Estimates for ideal, clean interfaces

magnesium oxide (100) (Fm-3m) on a lanthanum oxyselenide (01-11) (P-3m1) substrate was studied in ML-r2SCAN+rVV10, where its work of separation equals 0.57 J/m². platinum silicide (100) (Pnma) on an AlInN$_2$(100) (Pmc2$_1$) [wurtzite (11-20)] substrate was studied in ML-r2SCAN+rVV10 (remark: this method failed a lab check: work of separation), where its work of separation equals 3.14 J/m². PtAl(111) (P2$_1$3) on an indium nitride (0001)B (P6$_3$mc) substrate was studied in ML-r2SCAN+rVV10 (remark: this method failed a lab check: work of separation), where its work of separation equals 3.61 J/m². ThGe(100) (Fm-3m) on a Na$_3$OCl(100) (Pm-3m) substrate was studied in ML-r2SCAN+rVV10 (remark: this method failed a lab check: work of separation), where its work of separation equals 2.22 J/m².